A fitted model's guesses for known or invented materials (not first-principles results)

| formula | method | ΦBn [eV] |
|---|---|---|
| Pd(001) on a ZnAl2O4(001) substrate | ML-r2SCAN+rVV10 with HSE06 band edges | 3.05 |
| CuPd(110) on a SrMoO4(001) substrate | ML-r2SCAN+rVV10 with HSE06 band edges | 1.20 |
| La(111) on a BaO-terminated BaSnO3(001) substrate | ML-r2SCAN+rVV10 with HSE06 band edges | -0.71 |
| Pd(111) on MgWO4(−111) (wolframite structure) | ML-r2SCAN+rVV10 with HSE06 band edges | 1.34 |
| Mg(0001) on ThO2(110) (fluorite structure) | ML-r2SCAN+rVV10 with HSE06 band edges | 2.02 |
| Tl(0001) on a LiYF4(101) substrate | ML-r2SCAN+rVV10 with HSE06 band edges | 3.47 |
| Au(001) on a SrO-terminated SrTiO3(001) substrate | ML-r2SCAN+rVV10 with HSE06 band edges | 1.93 |
| Ru(0001) on CaO(001) (rock salt structure) | ML-r2SCAN+rVV10 with HSE06 band edges | 2.78 |